Estimates from a network trained on simulations for known or invented materials (not calculations):

[ML-r2SCAN+U shifted to the HSE06 gap] CaMg14CrO16 [Pmmm, orthorhombic]: refractive index at 589 nm = 1.77
[ML-r²SCAN] amorphous Fe52Co29B19 (remark: a learned potential made the glass): mean coordination = 12.3
[ML-r²SCAN] Li4AlGa3Te6S2 [Pm, monoclinic]: hole polaron effective mass = 0.81 m_0
[ML-r²SCAN] AlMg4Au2 [P42/mnm, tetragonal]: interband imaginary permittivity ε″ at 2 eV = 19.7
[ML-r²SCAN] Y6RuGa2 [P-62m, hexagonal]: d ln M/d ln V = 0.55
[ML-r²SCAN] Sc5Zn2As [I4/mcm, tetragonal]: optical dielectric constant (real part, 633 nm) = -3.7
[ML-r²SCAN] Ca12Sc5Zn15Rh [Cmc21]: interband ε2 averaged over 800–2500 nm = 43.3
[ML-r²SCAN] Sc4Cu2In5 [P2/m, monoclinic]: visible light transmittance of a 10 nm film = 28.1 %